- InMg2K2PoPO10 (P1, No. 1): ML-r2SCAN electron effective mass 1.0 m₀
- BNb3(201) surface (P42/mmc, No. 131): ML-r2SCAN vacuum work function 4.0 eV
- Au2GeTe (Pmma, No. 51): ML-r2SCAN predicted band gap E_g 0.0 eV
- NaSr4Ag2Sn2Cl2F (R-3m): ML-r2SCAN+rVV10 E_f -1.6 eV atom⁻¹
- Cu2Ga3 intermetallic (P4/mmm, No. 123), (112) face: ML-r2SCAN vacuum work function 4.4 eV
- TiSiO4 (F-43m, No. 216), point defect H_i: ML-HSE06 (remark: further charges may be stable) (0/+) defect level above the top of the valence band 4.0 eV
- zirconium nitride (100) contact to monolayer tin diselenide: ML-r2SCAN+rVV10 energy per unit area to separate the interface into unrelaxed slabs 2.4 J/m2
- Sn2MoO5 (tin molybdenum oxide) (P21/c, No. 14), pair of Sn_Mo and Mo_Sn antisite defects, charge: 0: ML-r2SCAN+rVV10 antisite pair formation energy (nearby sites) 2.0 eV
- Ge39Te20S41 glass: ML-r2SCAN with HSE06's shift (remark: a learned potential made the glass; this method failed a lab check) predicted optical band gap (Tauc) 1.0 eV
- GaAs/In0.3125Al0.4375Ga0.25As0.625P0.375 on GaAs(001): ML-HSE06 + SOC (remark: this method failed a lab check) conduction-band offset (second layer minus the first layer) 0.3 eV
- strontium hafnate/KNb0.5Sb0.5O3 heterostructure (substrate: LaScO3(001)): an ML model of a dielectric-dependent hybrid + SOC (remark: this method failed a lab check) conduction-band offset (second layer minus the first layer) -2.1 eV
- Ta3C2Au(0001) surface (P63/mmc, No. 194): ML-r2SCAN vacuum work function 4.7 eV
- 19.8Ta2O5·32.3HfO2·31.1ZrO2·16.8TiO2 glass: ML-r2SCAN+rVV10 (remark: a learned potential made the glass) formation energy -3.4 eV atom⁻¹
- ScBeSi (scandium beryllium silicide) (P4/nmm, No. 129): ML-r2SCAN, quasi-harmonic to first order r2SCAN-calculated average linear thermal expansivity at room temperature 10 10⁻⁶/K
- Ba9Al9Zn3Pt2 intermetallic (P-1, No. 2): ML-r2SCAN E_f -0.4 eV atom⁻¹
- Fm-3m CaS(100) on P21/c LaVO4(010): ML-r2SCAN+rVV10 (remark: this method failed a lab check) work of separation (WoS) 0.6 J/m2